Surrogate-model predictions

Formula  Space group  Case  Method  Remark  Result
wurtzite ZnO  -  iron–copper complex (FeZn–CuZn)  estimated HSE06  shallow levels aren't counted  E(+1/0) - E_VBM 1.79 eV
monoclinic ZrO₂  P2₁/c  scandium–boron complex (ScZr–BZr)  ML-HSE06  -  binding energy of the complex for (B(Zr)-Sc(Zr))[+1] from B(Zr)[+1] + Sc(Zr)[0] (energy released on pairing) 1.13 eV
zinc-blende GaAs  F-43m  titanium–germanium complex (TiGa–GeGa)  ML-predicted HSE06  shallow levels aren't counted  E(+2/+1) - E_VBM 0.39 eV
wurtzite GaN  -  zirconium–arsenic complex (ZrGa–AsN)  surrogate HSE06  shallow levels aren't counted  E(+2/+1) - E_VBM 0.03 eV
zinc-blende AlAs  F-43m  Lu on Al's site next to Mg on Al's site  surrogate HSE06  shallow levels aren't counted  E_CBM - E(0/-1) 2.03 eV
HfZrO4  Pc  Na on Zr's site next to Ti on Hf's site, an ordered alloy  estimated HSE06  -  binding energy of the complex for (Na(Zr)-Ti(Hf))[-4] from Na(Zr)[-3] + Ti(Hf)[-1] (energy released on pairing) -0.31 eV
alpha-quartz SiO₂  -  hydrogen–zinc complex (Hᵢ–Zn(Si))  ML-predicted HSE06  shallow levels aren't counted  E(+1/0) - E_VBM 0.74 eV
diamond cubic Si  -  phosphorus–oxygen complex (PSi–OSi)  ML-predicted HSE06  -  binding energy of the complex for (O(Si)-P(Si))[+1] from O(Si)[0] + P(Si)[+1] (energy released on pairing) 1.27 eV
zinc-blende ZnTe  F-43m  interstitial hafnium diffusion, singly positive  surrogate r²SCAN  -  migration barrier 1.68 eV
4H-SiC  -  vanadium incorporated on the silicon sublattice complexed with selenium incorporated on the carbon sublattice  ML-predicted HSE06  -  binding energy of the complex for neutral pair from neutral constituents (energy released on pairing) 2.26 eV
monoclinic HfO2  P21/c  Lu on Hf's site next to interstitial N  ML-predicted HSE06  shallow levels aren't counted  E(-2/-4) - E_VBM 3.92 eV
zinc-blende GaSb  F-43m  N on Sb's site next to Ti on Ga's site  surrogate HSE06  shallow levels aren't counted  E(0/-1) - E_VBM 0.6 eV